Approximate values from a learned model for known or invented materials (not calculations)

Within ML-r2SCAN meta-GGA, tetragonal Co4ScB4 (P42/n) is found to have a volume of 9.35 A^3/atom. Within ML-r2SCAN meta-GGA, hexagonal Ga2IrHf6 (P-62m) is found to have a volume of 19.8 A^3/atom. monoclinic RhAl3Se6 (C2) was studied in ML-r2SCAN+D4, where its volume equals 23.4 A^3/atom. Within ML-r2SCAN meta-GGA, orthorhombic Sc11Ga4Sb2Rh2 (Pmmn) is found to have a volume of 20.6 A^3/atom. cubic CaBa4B3N6 (Im-3m) was studied in ML-r2SCAN meta-GGA, where its volume equals 17.6 A^3/atom. tetragonal Co2MoTiGe2 (P-42c) was studied in ML-r2SCAN+rVV10, where its volume equals 14.2 A^3/atom. cubic Fe6Ta6N (Fd-3m) was studied in ML-r2SCAN meta-GGA, where its volume equals 13.7 A^3/atom. tetragonal CuPd4Y2P3 (P-4m2) was studied in ML-r2SCAN meta-GGA, where its volume equals 16.8 A^3/atom. monoclinic Cd2Tl2Cl5 (P21/m) was studied in ML-r2SCAN+rVV10, where its volume equals 27.7 A^3/atom. Within ML-r2SCAN meta-GGA, monoclinic Rh7Cr3 (C2/m) is found to have a volume of 13.5 A^3/atom. Within ML-r2SCAN meta-GGA, Ca4In2NiAl2O11 (Immm) is found to have a volume of 12.1 A^3/atom. orthorhombic Ag6Ni5Ga7Lu3Sr5 (Amm2) was studied in ML-r2SCAN meta-GGA, where its volume equals 20.7 A^3/atom. monoclinic CuAl2Si4O12 (P21/c) was studied in ML-r2SCAN+rVV10, where its volume equals 10.9 A^3/atom. Within ML-B3LYP, monoclinic Ti2Er2S7 (C2/m) is found to have a volume of 24.5 A^3/atom. Within ML-r2SCAN meta-GGA, monoclinic ScCuZnF7 (P21) is found to have a volume of 12.3 A^3/atom. orthorhombic La5Al4Ge15Pd6 (Amm2) was studied in ML-r2SCAN meta-GGA, where its volume equals 20.0 A^3/atom. Within ML-vdW-DF-cx, BaCa17Al18Se18S27 (P3m1) is found to have a volume of 24.4 A^3/atom. Within ML-r2SCAN meta-GGA, orthorhombic TaZr2B2 (Immm) is found to have a volume of 14.5 A^3/atom. monoclinic YCs3Ge2Se6 (C2/m) was studied in ML-r2SCAN+rVV10, where its volume equals 32.7 A^3/atom. Within ML-r2SCAN+D4, monoclinic strontium monofluorophosphate (SrPO3F) (P21/c) is found to have a volume of 13.6 A^3/atom. orthorhombic YZnBiS4 (Imma) was studied in ML-r2SCAN meta-GGA, where its volume equals 24.2 A^3/atom. tetragonal GaZn7Ba2 (P-4m2) was studied in ML-r2SCAN meta-GGA, where its volume equals 21.9 A^3/atom. rhombohedral LaNbZrHf2C5 (R3m) was studied in ML-r2SCAN meta-GGA, where its volume equals 13.6 A^3/atom. monoclinic LaSr4NaAs4 (P21/c) was studied in ML-r2SCAN+rVV10, where its volume equals 30.8 A^3/atom.